Task: estimate the ML-r²SCAN+rVV10 result for the zinc (0001)/1L-SnS junction.
Answer: energy per unit area to separate the interface into unrelaxed slabs 0.5 J/m²

Task: estimate the ML-r²SCAN+rVV10 result for non-crystalline silicon zirconium oxide (Zr/(Si+Zr) = 0.16) (remark: a learned potential made the glass).
Answer: Young's modulus E 66 GPa

Q: What does ML-r²SCAN+rVV10 with HSE06 band edges give for the indium (001)/1L-Bi2Te3 junction (remark: this method failed a lab check)?
A: The Schottky barrier Φn is -0.7 eV.

Q: What does ML-r²SCAN+rVV10 give for Hf3SeS3O2 in P3m1?
A: The predicted bandgap energy is 1.3 eV.

Q: What does ML-r²SCAN+U give for Mg and Ni on each other's sites in Mg3NiO(PO4)2 in P21/c (charge: 0)?
A: The energy cost of swapping two nearby atoms is 0.3 eV.

Q: What does ML-r²SCAN give for nickel monoaluminide in contact with silicon (001), with P segregated at the interface?
A: The interfacial energy is 1.1 J/m².

Q: What does ML-r²SCAN+rVV10 give for a cadmium (0001)/Zr-terminated strontium zirconate (101) (orthorhombic perovskite type) stack (remark: this method failed a lab check)?
A: The work of separation W_sep is 0.7 J/m².

Task: estimate the ML-r²SCAN result for the (110) surface of Y3Nb5Co3CuNi in P1.
Answer: surface energy σ 1.8 J/m²